Estimates, from a fitted model

# ML-estimated volume per atom [Å³]; ML-estimated polycrystalline bulk modulus [GPa]; ML-estimated formation enthalpy [eV/atom]; ML-estimated melting point T_m [K]; ML-estimated linear thermal expansion coefficient [10⁻⁶/K]
EuBi [Fm-3m]: 35.0 41 -1.07 1530 15.6
Na(CoSb3)4: 22.5 90 -0.16 1068 13.2
ZnH8C2I2N2: 14.03 12 -0.32 513 26.1
ZnRe2H9Cl3O2 [P21/c]: 13.11 16 -0.69 492 25.1
Cd2SnAs4: 25.4 48 -0.12 887 9.5
As3Ge2: 22.9 40 -0.09 895 12.7
NaAl(CN)4: 20.1 18 -0.12 468 14.4
H2CPbSeO3F: 12.89 36 -1.19 657 21.7
Cu2H5C5SNCl2: 12.82 18 -0.13 563 22.1
CsDySnS4: 29.2 26 -1.46 1298 15.5
H8AuS2BrN4O2: 12.22 14 -0.21 406 27.6
GaLiF4: 10.82 57 -3.07 947 16.0
ZrTiInN: 15.64 160 -1.16 2055 9.2
AsSe6Br6: 31.5 11 -0.23 381 34.5
Sr3Ga0.8Fe1.2Cl2O5: 15.83 80 -2.63 1524 13.2
GaGe: 21.0 59 -0.01 505 13.3
LiSbS16H6: 19.33 13 -0.21 466 26.1
LaVAsO [P4/nmm]: 17.70 90 -2.16 1962 13.2
Nd4Al5S13: 20.5 80 -1.85 1484 12.3
Na2Tm2FeSi4Cl2O12: 13.67 90 -2.97 1470 9.0
Ce2Ge5I3: 28.2 33 -0.83 1143 18.4
CoAs0.7Sb0.3 [Pnma]: 14.38 140 -0.27 1303 11.9
EuICl: 30.3 33 -2.38 1043 23.7
Ba2InMoN6: 16.83 74 -0.52 1342 12.6
KTiF4: 14.83 47 -3.53 1085 17.0
SrFe2Sb2: 22.6 53 -0.42 1427 17.2
CaMg2Pd: 23.0 47 -0.47 1001 20.0
As2S2O3: 18.45 15 -0.87 480 23.8
Ca2Te3H6Pb5CO21: 12.92 58 -1.50 1026 18.2
I2O: 28.6 16 -0.15 479 32.7
KPSeBrO5: 17.34 23 -1.71 720 32.0
Nd3Si2WBr3O10: 16.08 80 -3.01 1636 10.9